Surrogate-model predictions

ML-predicted r2SCAN+rVV10 run on NiB (010) [Cmcm]/Lu (10-10) [P6_3/mmc] interface finished: work of separation (WoS) = 3.75 J m⁻²
ML-predicted r2SCAN+rVV10 run on Ta2Se (001) [P4/nmm]/LaH2 (111) [Fm-3m] interface finished: work of separation (WoS) = 1.15 J m⁻²
ML-predicted r2SCAN+rVV10 run on Au (100) [Fm-3m]/Pt2Si (101) [I4/mmm] interface finished: work of separation (WoS) = 2.4 J m⁻²
ML-predicted r2SCAN+rVV10 run on Zr3Si (110) [P4_2/n]/ZrGe (110) [Pnma] interface finished: work of separation (WoS) = 3.4 J m⁻²
ML-predicted r2SCAN+rVV10 run on CoSn (0001) [P6/mmm]/Hf3Al3C5 (0001) [P6_3/mmc] interface finished: work of separation (WoS) = 3.3 J m⁻²
ML-predicted r2SCAN+rVV10 run on Fm-3m Fe3Al(100) on P63/mmc TaS2(0001) finished: work of separation (WoS) = 2.56 J m⁻²
ML-predicted r2SCAN+rVV10 run on P4/mmm TiAl(001) on Pa-3 PdAs2(111) finished: work of separation (WoS) = 3.94 J m⁻²
ML-predicted r2SCAN+rVV10 run on Co (110) [Fm-3m]/Pt3Ge2 (100) [Pnma] interface finished: work of separation (WoS) = 4.03 J m⁻²
ML-predicted r2SCAN+rVV10 run on Ni3S2 (21-31) [R32]/YIr2 (111) [Fd-3m] interface finished: work of separation (WoS) = 2.58 J m⁻²
ML-predicted r2SCAN+rVV10 run on LaRh2 (110) [Fd-3m]/LaRu2 (110) [Fd-3m] interface finished: work of separation (WoS) = 3.74 J m⁻²
ML-predicted r2SCAN+rVV10 run on P63/mmc Os(0001) on Pm-3m VTc(110) finished: work of separation (WoS) = 6.56 J m⁻²
ML-predicted r2SCAN+rVV10 run on AgInSe2 (101) [I-42d]/GaGeTe (0001) [R-3m] interface finished: work of separation (WoS) = 0.22 J m⁻²